ML estimates for materials that may not exist:

ML-r²SCAN+rVV10 run on Sn5H9Br5MoNO2 (P21) finished: formation energy = -0.66 eV/atom
ML-DFT (r2SCAN) run on Mg-Zr-Bi compound Mg14ZrBi (#187) finished: formation energy = 0.01 eV/atom
ML-DFT (r2SCAN) run on Sc-In-Ga compound Sc2In3Ga3 (#47) finished: formation energy = -0.42 eV/atom
ML-DFT (r2SCAN) run on Be-Nb-Sr compound Be3Nb2Sr4 (#187) finished: formation energy = 0.18 eV/atom